Task: estimate the ML model of a dielectric-dependent hybrid + spin-orbit coupling result for LaAl0.5Lu0.5O3/PbTiO3 on PbSnO3(001) (remark: this method failed a lab check).
Answer: hole barrier from LaAl<sub>0.5</sub>Lu<sub>0.5</sub>O<sub>3</sub> into PbTiO<sub>3</sub> -0.93 eV

Q: What does an ML model of a dielectric-dependent hybrid + spin-orbit coupling give for the LaAl<sub>x</sub>Y<sub>1−x</sub>O<sub>3</sub> (x = 0.5)/LaScO<sub>3</sub> heterojunction on a (001) LaScO<sub>3</sub> substrate (remark: this method failed a lab check)?
A: The hole barrier from LaAl<sub>0.5</sub>Y<sub>0.5</sub>O<sub>3</sub> into LaScO<sub>3</sub> is -0.01 eV.

Q: What does an ML model of a dielectric-dependent hybrid + spin-orbit coupling give for LaAl0.5In0.5O3/Sr0.5Pb0.5TiO3 on SrTiO3(001) (remark: this method failed a lab check)?
A: The hole barrier from LaAl<sub>0.5</sub>In<sub>0.5</sub>O<sub>3</sub> into Sr<sub>0.5</sub>Pb<sub>0.5</sub>TiO<sub>3</sub> is -1.21 eV.

Q: What does an ML model of a dielectric-dependent hybrid + spin-orbit coupling give for the β-(Al<sub>x</sub>Ga<sub>1−x</sub>)<sub>2</sub>O<sub>3</sub> (x = 0.25)/β-Al<sub>0.5</sub>In<sub>0.25</sub>Ga<sub>1.25</sub>O<sub>3</sub> heterojunction on a (010) β-Al<sub>0.5</sub>Ga<sub>1.5</sub>O<sub>3</sub> substrate (remark: this method failed a lab check)?
A: The hole barrier from β-Al<sub>0.5</sub>Ga<sub>1.5</sub>O<sub>3</sub> into β-Al<sub>0.5</sub>In<sub>0.25</sub>Ga<sub>1.25</sub>O<sub>3</sub> is -0.05 eV.

Q: What does an ML model of a dielectric-dependent hybrid + spin-orbit coupling give for the KTaO<sub>3</sub>/CaZrO<sub>3</sub> heterojunction on a (001) SrSnO<sub>3</sub> substrate (remark: this method failed a lab check)?
A: The hole barrier from KTaO<sub>3</sub> into CaZrO<sub>3</sub> is 0.40 eV.

Task: estimate the ML model of a dielectric-dependent hybrid + spin-orbit coupling result for SrZr0.5Hf0.5O3/LaSc0.25Lu0.75O3 on KNbO3(001) (remark: this method failed a lab check).
Answer: hole barrier from SrZr<sub>0.5</sub>Hf<sub>0.5</sub>O<sub>3</sub> into LaSc<sub>0.25</sub>Lu<sub>0.75</sub>O<sub>3</sub> -0.95 eV

Task: estimate the ML model of a dielectric-dependent hybrid + spin-orbit coupling result for LaSc0.25Lu0.75O3/Sr0.5Pb0.5HfO3 on SrZrO3(001) (remark: this method failed a lab check).
Answer: hole barrier from LaSc<sub>0.25</sub>Lu<sub>0.75</sub>O<sub>3</sub> into Sr<sub>0.5</sub>Pb<sub>0.5</sub>HfO<sub>3</sub> -0.31 eV

Q: What does an ML model of a dielectric-dependent hybrid + spin-orbit coupling give for the K<sub>x</sub>Ag<sub>1−x</sub>NbO<sub>3</sub> (x = 0.5)/Sr<sub>x</sub>Ca<sub>1−x</sub>ZrO<sub>3</sub> (x = 0.5) heterojunction on a (001) SrSnO<sub>3</sub> substrate (remark: this method failed a lab check)?
A: The hole barrier from K<sub>0.5</sub>Ag<sub>0.5</sub>NbO<sub>3</sub> into Sr<sub>0.5</sub>Ca<sub>0.5</sub>ZrO<sub>3</sub> is 0.87 eV.

Task: estimate the ML model of a dielectric-dependent hybrid + spin-orbit coupling result for K0.5Ag0.5TaO3/PbSn0.5Ti0.5O3 on SrZr0.25Sn0.75O3(001) (remark: this method failed a lab check).
Answer: hole barrier from K<sub>0.5</sub>Ag<sub>0.5</sub>TaO<sub>3</sub> into PbSn<sub>0.5</sub>Ti<sub>0.5</sub>O<sub>3</sub> -0.60 eV

Q: What does an ML model of a dielectric-dependent hybrid + spin-orbit coupling give for the β-Al<sub>x</sub>In<sub>1−x</sub>GaO<sub>3</sub> (x = 0.5)/β-(Al<sub>x</sub>Ga<sub>1−x</sub>)<sub>2</sub>O<sub>3</sub> (x = 0.75) heterojunction on a (010) β-Al<sub>0.25</sub>Ga<sub>1.75</sub>O<sub>3</sub> substrate (remark: this method failed a lab check)?
A: The hole barrier from β-Al<sub>0.5</sub>In<sub>0.5</sub>GaO<sub>3</sub> into β-Al<sub>1.5</sub>Ga<sub>0.5</sub>O<sub>3</sub> is 0.38 eV.

Q: What does an ML model of a dielectric-dependent hybrid + spin-orbit coupling give for the β-InGaO<sub>3</sub>/β-(Al<sub>x</sub>Ga<sub>1−x</sub>)<sub>2</sub>O<sub>3</sub> (x = 0.625) heterojunction on a (−201) β-Al<sub>1.25</sub>In<sub>0.5</sub>Ga<sub>0.25</sub>O<sub>3</sub> substrate (remark: this method failed a lab check)?
A: The hole barrier from β-InGaO<sub>3</sub> into β-Al<sub>1.25</sub>Ga<sub>0.75</sub>O<sub>3</sub> is 0.74 eV.

Q: What does an ML model of a dielectric-dependent hybrid + spin-orbit coupling give for the SrTiO<sub>3</sub>/AgTaO<sub>3</sub> heterojunction on a (001) SrTiO<sub>3</sub> substrate (remark: this method failed a lab check)?
A: The hole barrier from SrTiO<sub>3</sub> into AgTaO<sub>3</sub> is -0.30 eV.

Task: estimate the ML model of a dielectric-dependent hybrid + spin-orbit coupling result for β-Al0.75In0.25GaO3/β-Al0.5Ga1.5O3 on β-Al1.5Ga0.5O3(010) (remark: this method failed a lab check).
Answer: hole barrier from β-Al<sub>0.75</sub>In<sub>0.25</sub>GaO<sub>3</sub> into β-Al<sub>0.5</sub>Ga<sub>1.5</sub>O<sub>3</sub> 0.01 eV

Q: What does an ML model of a dielectric-dependent hybrid + spin-orbit coupling give for LaAlO3/CaTiO3 on LaAl0.75Ga0.25O3(001) (remark: this method failed a lab check)?
A: The hole barrier from LaAlO<sub>3</sub> into CaTiO<sub>3</sub> is -0.11 eV.

Task: estimate the ML model of a dielectric-dependent hybrid + spin-orbit coupling result for the β-Al<sub>1.25</sub>In<sub>0.25</sub>Ga<sub>0.5</sub>O<sub>3</sub>/β-Al<sub>x</sub>In<sub>1−x</sub>GaO<sub>3</sub> (x = 0.75) heterojunction on a (010) β-Al<sub>0.25</sub>Ga<sub>1.75</sub>O<sub>3</sub> substrate (remark: this method failed a lab check).
Answer: hole barrier from β-Al<sub>1.25</sub>In<sub>0.25</sub>Ga<sub>0.5</sub>O<sub>3</sub> into β-Al<sub>0.75</sub>In<sub>0.25</sub>GaO<sub>3</sub> -0.16 eV

Q: What does an ML model of a dielectric-dependent hybrid + spin-orbit coupling give for the PbZrO<sub>3</sub>/KNbO<sub>3</sub> heterojunction on a (001) Ba<sub>0.5</sub>Sr<sub>0.5</sub>Zr<sub>0.25</sub>Sn<sub>0.75</sub>O<sub>3</sub> substrate (remark: this method failed a lab check)?
A: The hole barrier from PbZrO<sub>3</sub> into KNbO<sub>3</sub> is 0.56 eV.